- Cs2CaCl4 (I4/mmm): ML-HSEsol (remark: without LO-TO splitting) maximum zone-center phonon frequency (no LO-TO splitting) 278 cm^-1
- LaNbO3 (C2/m): ML-r2SCAN meta-GGA (remark: without LO-TO splitting) maximum zone-center phonon frequency (no LO-TO splitting) 682 cm^-1
- Zn3Al2O6 (R3, No. 146): ML-PBE0 (remark: without LO-TO splitting) maximum zone-center phonon frequency (no LO-TO splitting) 816 cm^-1
- LiMg2AlS4 (Pmn21, No. 31): ML-r2SCAN meta-GGA (remark: without LO-TO splitting) maximum zone-center phonon frequency (no LO-TO splitting) 448 cm^-1